Task: estimate the ML-r²SCAN+rVV10 result for NaZn2InTe4 (I-42m).
Answer: isotope-pure κph at room temperature, averaged over directions (BTE, r2SCAN) 2.02 W/mK

Task: estimate the ML-r²SCAN+rVV10 result for beta-Fe4Se5 (at 300 K).
Answer: monoisotopic lattice thermal conductivity 2.84 W/mK

Task: estimate the ML-r2SCAN result for Ta2Ni3Se8 (#55).
Answer: isotope-pure κph at room temperature, averaged over directions (BTE, r2SCAN) 9.2 W/mK

Q: What does ML-r²SCAN+rVV10 give for La4N3P (#25) (at 300 K)?
A: The monoisotopic lattice thermal conductivity is 5.0 W/mK.

Q: What does ML-r2SCAN give for SrMg5O6 (#12)?
A: The isotope-pure κph at room temperature, averaged over directions (BTE, r2SCAN) is 3.5 W/mK.

Task: estimate the ML-r2SCAN result for ZnB3N3Te (#2).
Answer: isotope-pure κph at room temperature, averaged over directions (BTE, r2SCAN) 22.9 W/mK

Task: estimate the ML-r²SCAN+rVV10 result for LiAgIn2Te4 (#121) (temperature: 300).
Answer: isotope-pure κph at room temperature, averaged over directions (BTE, r2SCAN) 2.52 W/mK

Task: estimate the ML-r2SCAN result for RbLu(SO4)2 (#103) (at 300 K).
Answer: monoisotopic lattice thermal conductivity 1.28 W/mK

Q: What does ML-r2SCAN give for Gd2Al2Si3O12 (I41/acd)?
A: The isotope-pure κph at room temperature, averaged over directions (BTE, r2SCAN) is 7.7 W/mK.

Q: What does ML-r2SCAN give for Zn2SeS (Pna21) (temperature: 300)?
A: The isotope-pure κph at room temperature, averaged over directions (BTE, r2SCAN) is 18.1 W/mK.

Task: estimate the ML-r2SCAN result for BaScBSe4 (#11) (at 300 K).
Answer: monoisotopic lattice thermal conductivity 1.04 W/mK

Task: estimate the ML-r2SCAN result for KSrSbO3 (#198) (temperature: 300).
Answer: isotope-pure κph at room temperature, averaged over directions (BTE, r2SCAN) 0.83 W/mK

Q: What does ML-r²SCAN+rVV10 give for Ac2La4Cu2GeS12 (#12) (at 300 K)?
A: The monoisotopic lattice thermal conductivity is 1.43 W/mK.

Task: estimate the ML-r2SCAN result for Ga8As7P (#216) (at 300 K).
Answer: monoisotopic lattice thermal conductivity 38 W/mK

Q: What does ML-r2SCAN give for CaPt4P6 (#121) (at 300 K)?
A: The monoisotopic lattice thermal conductivity is 16.1 W/mK.

Task: estimate the ML-r2SCAN result for HoInO3 (#62) (at 300 K).
Answer: monoisotopic lattice thermal conductivity 2.04 W/mK